Estimates, from a fitted model

For each compound: ML-estimated atomic volume [Å³]; ML-estimated bulk modulus [GPa]; ML-estimated formation enthalpy [eV/at.]
H7C6BrNiCl 11.98 12.7 -0.11
RhSe3Br 23.4 32.0 -0.43
K4Gd2MoGe4O16 16.14 58 -2.4
Hg9Sb5Br6 30.3 25.8 -0.34
K3EuGe2O7 16.41 63 -2.4
SrSmAlO4 (space group Cmce) 12.49 148 -3.6
Ni3B2P2H18O20 8.26 47.9 -1.5
CuN4Cl2O6 (space group #62) 15.97 11.2 -0.18
Pd4.6Ni0.4CdAs 15.43 146 -0.36
Ca(ErSi)2 23.6 72 -0.75
BiH4NCl4 17.18 17.7 -0.70
Cs10Na3In3Hg2Cl26 30.6 20.8 -1.9
AgSeN4·H2N 13.28 15.7 0.38
Cd3Rh4Sn13 (space group #223) 22.0 89 -0.30
SnS7Cl2 26.0 14.0 -0.32
RbVNF3 16.49 23.5 -2.4
MgO9Ru2Sr3 12.52 132 -2.3
Zr0.99Ni0.01P 18.30 141 -1.5
Mg0.92Cd0.08Se0.963 21.4 61 -1.4
Ca4LuO10Y3 14.25 121 -3.6
HgS2O2F10 14.72 12.9 -1.8
EuBr3 30.1 23.8 -2.0
Rb2NaTaS4 29.9 17.1 -1.4
Sr2CdSi2 (space group #70) 26.6 48.0 -0.44